Surrogate-model predictions for known or invented materials (not calculations)

We ran ML-r2SCAN on Fe3Rh3Si2 (space group Pmmm) and found that its plasma energy is 3.4 eV.
We ran ML-HSE06 + spin-orbit coupling on In₀.₂₅Al₀.₇₅As/In₀.₀₆₂₅Al₀.₉₃₇₅As, coherently strained to (001)-oriented InP (remark: this method failed a lab check) and found that its valence band discontinuity ΔEv (positive if higher in In₀.₂₅Al₀.₇₅As) is 0.0 eV.